Values estimated by a neural network for possibly hypothetical materials

## Au2SiTe3(110) slab (space group Cc, no. 9)
ML-r²SCAN+rVV10 results
surface energy: 0.34 J/m²

## YPtSi3(010) slab (space group P2/m, no. 10)
ML-DFT-PBEsol results
surface energy: 1.49 J/m²

## YPt2Al2(101) slab (space group I4/mmm, no. 139)
ML-DFT-r2SCAN results
surface energy: 1.56 J/m²

## Mo3Rh(201) slab (space group P4/mmm, no. 123)
ML-DFT-r2SCAN results
surface energy: 2.83 J/m²

## MgSi7P2 (space group I-4m2), (011) surface
ML-DFT-r2SCAN results
surface energy: 1.13 J/m²

## Ca3Al3N5 (space group P-1), (013) surface
ML-r²SCAN+rVV10 results
surface energy: 1.54 J/m²

## RuO(10-10) slab (space group P-62m, no. 189)
ML-DFT-PBEsol results
surface energy: 1.60 J/m²

## YRu15Sn4(114) slab (space group P4/mmm, no. 123)
ML-DFT-r2SCAN results
surface energy: 1.70 J/m²

## CaAlGe2 (space group Cmcm), (110) surface
ML-DFT-r2SCAN results
surface energy: 0.62 J/m²

## TlIn3Te5(11-26) slab (space group R32, no. 155)
ML-DFT-r2SCAN results
surface energy: 0.25 J/m²

## CaIn2S4 (calcium indium sulfide) (space group R-3m, no. 166), (0001) surface
ML-r²SCAN+rVV10 results
surface energy: 0.13 J/m²

## CaSc2O4 (calcium scandate) (space group Pmna, no. 53), (001) surface
ML-DFT-r2SCAN results
surface energy: 1.23 J/m²

## YFeGa (space group Pnma), (101) surface
ML-DFT-r2SCAN results
surface energy: 1.24 J/m²

## MgNiSb3 (space group Pbcm), (102) surface
ML-DFT-r2SCAN results
surface energy: 0.52 J/m²

## Ti6ZnFe2Ni3Rh(01-2) slab (space group P1, no. 1)
ML-DFT-r2SCAN results
surface energy: 2.06 J/m²

## NaMn3CoAg2F12(10-1) slab (space group P-1, no. 2)
ML-r²SCAN+U results
surface energy: 0.49 J/m²